Estimates for ideal, clean interfaces

Compound  Functional  Remark  Result
cubic NbC(100)/cubic RbI(100) stack  ML-predicted r2SCAN+rVV10  this method failed a lab check: work of separation  interface separation energy 0.35 J/m²
hexagonal WC(10-10)/cubic ZrIr<sub>3</sub>(111) stack  ML-predicted r2SCAN+rVV10  -  interface separation energy 4.92 J/m²
hexagonal Hf(0001)/orthorhombic Pd<sub>3</sub>B(010) stack  ML-predicted r2SCAN+rVV10  -  interface separation energy 4.43 J/m²
monoclinic MoO<sub>2</sub>(010)/cubic KMgF<sub>3</sub>(100) stack  ML-predicted r2SCAN+rVV10  this method failed a lab check: work of separation  interface separation energy 0.44 J/m²
cubic TiPtGe(110)/rhombohedral LaAlO<sub>3</sub>(10-14) stack  ML-predicted r2SCAN+rVV10  -  interface separation energy 2.02 J/m²
cubic PdCu<sub>3</sub>(100)/trigonal Ta<sub>2</sub>C(0001) stack  ML-predicted r2SCAN+rVV10  -  interface separation energy 4.8 J/m²
Cmcm Fe3Al2Si4(010) on Fm-3m CsH(110)  ML-predicted r2SCAN+rVV10  this method failed a lab check: work of separation  interface separation energy 1 J/m²
cubic RbH(100)/orthorhombic MgTi<sub>2</sub>O<sub>5</sub>(001) stack  ML-predicted r2SCAN+rVV10  -  interface separation energy 0.66 J/m²
bcc Ra(110)/CsCl-type TbZn(100) stack  ML-predicted r2SCAN+rVV10  -  interface separation energy 1.33 J/m²
Fm-3m Co2FeAl(111) on Fd-3m ZnFe2O4(111)  ML-predicted r2SCAN+rVV10  this method failed a lab check: work of separation  interface separation energy 1.49 J/m²
bcc Ta(110)/fcc Al(100) stack  ML-predicted r2SCAN+rVV10  -  interface separation energy 4.4 J/m²
tetragonal Nb<sub>5</sub>Se<sub>4</sub>(110)/hexagonal Hf(0001) stack  ML-predicted r2SCAN+rVV10  -  interface separation energy 2.56 J/m²
cubic PdCu<sub>3</sub>(111)/C15 YPt<sub>2</sub>(111) stack  ML-predicted r2SCAN+rVV10  -  interface separation energy 3.4 J/m²
Os(0001)/MoC(10−11) interface  ML-predicted r2SCAN+rVV10  this method has passed no lab check, and failed one on pairs that react  work of interfacial separation per unit area 4.8 J/m²
Cmmm BiTi8O7(010) on P4/mmm NbRu(101)  ML-predicted r2SCAN+rVV10  -  interface separation energy 3.01 J/m²
cubic TiRu(111)/bcc W(100) stack  ML-predicted r2SCAN+rVV10  -  interface separation energy 5.4 J/m²
P3121 GaAsO4(01-12) on Pm-3m CsCl(110)  ML-predicted r2SCAN+rVV10  -  interface separation energy 0.33 J/m²
δ-ZnCl<sub>2</sub>(010)/orthorhombic RuSb<sub>2</sub>(010) stack  ML-predicted r2SCAN+rVV10  -  interface separation energy 0.7 J/m²
hexagonal Cd(0001)/chalcopyrite-type CuPN<sub>2</sub>(100) stack  ML-predicted r2SCAN+rVV10  this method failed a lab check: work of separation  interface separation energy 1.48 J/m²
rhombohedral Bi(01-12)/wurtzite-derived Zn<sub>2</sub>PN<sub>3</sub>(100) stack  ML-predicted r2SCAN+rVV10  this method failed a lab check: work of separation  interface separation energy 0.53 J/m²
bcc Mo(111)/tetragonal Ni<sub>3</sub>P(110) stack  ML-predicted r2SCAN+rVV10  -  interface separation energy 3.98 J/m²
P63/mcm Hf5Si3(10-10) on R-3m TlBiTe2(10-14)  ML-predicted r2SCAN+rVV10  this method failed a lab check: work of separation  interface separation energy 2.31 J/m²
orthorhombic Ti<sub>3</sub>B<sub>4</sub>(001)/hexagonal Ta<sub>3</sub>AlC<sub>2</sub>(0001) stack  ML-predicted r2SCAN+rVV10  -  interface separation energy 3.81 J/m²
bcc Nb(110)/hexagonal BaAgP(10-10) stack  ML-predicted r2SCAN+rVV10  this method failed a lab check: work of separation  interface separation energy 2 J/m²
Sn(100) on OsO2(101) (rutile structure)  ML-predicted r2SCAN+rVV10  this method has passed no lab check, and failed one on pairs that react  work of interfacial separation per unit area 1.33 J/m²
P4/nmm LaOBr(001) on F-43m VFeSb(110)  ML-predicted r2SCAN+rVV10  -  interface separation energy 0.41 J/m²
hexagonal NbSi<sub>2</sub>(10-10)/trirutile Bi<sub>2</sub>MgO<sub>6</sub>(110) stack  ML-predicted r2SCAN+rVV10  this method failed a lab check: work of separation  interface separation energy 5.69 J/m²
tetragonal TiH<sub>2</sub>(101)/cubic ZrB<sub>12</sub>(100) stack  ML-predicted r2SCAN+rVV10  -  interface separation energy 2.71 J/m²
cubic LaRu<sub>2</sub>(100)/tetragonal MoO<sub>2</sub>(100) stack  ML-predicted r2SCAN+rVV10  -  interface separation energy 2.27 J/m²
P21/c SrBiO3(010) on P42/mnm MnO2(110)  ML-predicted r2SCAN+rVV10  -  interface separation energy 2.25 J/m²
orthorhombic AgCuS(010)/cubic CsCl(100) stack  ML-predicted r2SCAN+rVV10  -  interface separation energy 0.47 J/m²
Cd(0001)/La-terminated La<sub>2</sub>SiO<sub>5</sub>(010) interface  ML-predicted r2SCAN+rVV10  this method failed a lab check: a work of adhesion's change between two substrates  work of interfacial separation per unit area 0.59 J/m²